Machine-learned estimates follow: all values approximate what the named method would give, and none is a calculation or measurement. Some random noise has been added.

For reference, the ML-estimated DFT-HSE06 pairing energy (positive means attraction) for neutral pair from neutral constituents for Bi on O's site next to interstitial Ag in α-quartz SiO2 (P3221) is 4.10 eV.
Within the ML-estimated DFT-HSE06 approximation, the binding energy (positive if they attract) (between neutral defects) for a nearest-neighbor N_{i}–Sc_{Si} pair in alpha-quartz SiO2 (P3_221) takes the value about 1.34 eV.
With the ML-estimated DFT-HSE06 functional, the binding energy (positive if they attract) (between neutral defects) for the silicon-molybdenum pair (Si_O–Mo_i) in monoclinic hafnium oxide works out to 3.4 eV.
With ML-estimated DFT-HSE06, the E_b (positive means attraction) for neutral pair from neutral constituents for interstitial O paired with Mn on the Hf site in m-HfO2 is 1.3 eV.
For gallium replacing aluminum adjacent to gallium replacing aluminum in wurtzite AlN (#186), the association energy (energy cost of separating the pair) for neutral defects at the ML-estimated DFT-HSE06 level of theory is about 1.0 eV.
The binding energy (positive if they attract) (between neutral defects) obtained with ML-estimated DFT-HSE06 for the Br–Hf complex (Br_O–Hfᵢ) in rutile (TiO₂) is -0.96 eV.
Result for the vacancy-As pair (v_O–As_O) in rutile GeO2, ML-estimated DFT-HSE06 level, pairing energy for neutral pair from neutral constituents (energy released on pairing): about 1.8 eV.
